Estimates, from a fitted model

For each compound: ML-estimated melting temperature [K]; ML-estimated Debye temperature [K]; ML-estimated thermal conductivity [W/mK]; ML-estimated enthalpy of formation [eV/atom]; ML-estimated average atomic volume [Å³]
La26Ir9Ru8: 1203, 163, 0.79, -0.51, 26.5
NaAl: 771, 331, 12.5, -0.06, 22.8
K0.1Cs0.9F: 926, 176, 0.62, -2.87, 26.4
K6V4S25: 756, 223, 1.20, -0.82, 24.1
Er2Pb2O7: 1837, 367, 1.55, -2.35, 13.42
Ga4Te3Pb (space group I4/mcm): 813, 178, 2.61, -0.38, 27.3
Eu2Ag2P6Ru2Au: 1308, 266, 1.82, -0.66, 18.76
Na3GdO3: 1544, 416, 3.05, -2.38, 14.79
B2Pd15: 1489, 272, 43.3, -0.14, 13.83
CoCl3: 515, 228, 1.89, -0.87, 21.5
YS0.994O0.006: 2397, 318, 36.3, -2.29, 20.6
In2SnO5: 2025, 423, 7.0, -1.91, 12.44
EuGaP2S6: 1101, 243, 1.31, -0.98, 22.6
RbMgCd3InSe6: 1235, 178, 0.96, -0.93, 28.6
Ru5Pt2: 2207, 449, 72, -0.01, 13.98
LiNi: 995, 395, 98, -0.05, 11.74
Hg2Br2Cl: 488, 106, 0.333, -0.63, 30.2
Pm2S3 (space group Im-3m): 2047, 308, 2.08, -2.35, 22.7
Zn3WO6: 1595, 388, 2.59, -1.95, 11.23
Be3As2: 1766, 495, 16.2, -0.28, 14.31
Rb3GdBr6: 977, 132, 0.72, -2.10, 39.2
ZnSn: 460, 204, 64, -0.02, 21.8
Ti0.7Fe2.3: 1653, 445, 21.4, -0.17, 12.42
RbHgCl3: 625, 162, 0.84, -1.41, 30.0